Machine-learning estimates, not calculations

Compound & Space group & System & Theory & Remark & Result \\
\hline
bixbyite Y2O3 & - & Hf on Y's site next to interstitial Be & ML-estimated HSE06 & shallow levels aren't counted & +3/+1 level, VBM-referenced 4.05 eV \\
beta-Ga2O3 & C2/m & nearest-neighbour pair of O at an interstitial site and As substituting for O & ML-predicted HSE06 & shallow levels aren't counted & thermodynamic charge transition level (+1/-1) from the valence band 3.04 eV \\
cubic BN & - & S on N's site next to Y on B's site & estimated HSE06 & shallow levels aren't counted & ε(+1/0) above the valence band maximum 5.49 eV \\
SrTiO3 & - & interstitial W atom [+4], tetragonal & ML-r2SCAN & - & kinetic barrier to long-range diffusion 2.26 eV \\
zinc-blende InP & F-43m & 1NN complex of Na at an interstitial site with the Ta_In substitutional defect & ML-HSE06 & shallow levels aren't counted & thermodynamic charge transition level (+3/+2) from the valence band 0.61 eV \\
low quartz (SiO2) & - & K atom at an interstitial site next to a K atom at an interstitial site & ML-predicted HSE06 & - & binding energy evaluated at mid-gap -0.95 eV \\
polar orthorhombic HfO2 & - & Mg_Hf-Cr_i pair & estimated HSE06 & - & complex binding energy with E_F at the conduction band's bottom -0.43 eV \\
β-Si3N4 & - & interstitial Mn paired with an extra, interstitial Si atom & estimated HSE06 & - & energy gain upon Mn_i(0) + Si_i(-1) → Mn_i–Si_i(-1) 2.37 eV \\